Estimated by a model fitted to DFT

| Crystal | Theory | Remark | Separation work [J m-2] |
|---|---|---|---|
| cubic ZrRh₃(100) deposited on cubic Sr₃SnO(100) | ML-predicted r2SCAN+rVV10 | - | 2.4 |
| tetragonal Ti₅Se₄(110) deposited on cubic RbAu(110) | ML-predicted r2SCAN+rVV10 | this method failed a lab check: work of separation | 0.86 |
| Fm-3m Au(111) on Pnma ZrPtGe(101) | ML-predicted r2SCAN+rVV10 | - | 2.59 |
| 1T-PtTe₂(0001) deposited on rhombohedral RbHoO₂(0001) | ML-predicted r2SCAN+rVV10 | this method failed a lab check: work of separation | 0.3 |